| compound | symmetry | case | method | surface energy [J/m²] |
|---|---|---|---|---|
| As3W2Si3C | P63/mcm, hexagonal | (10-10) surface | ML-r2SCAN | 1.4 |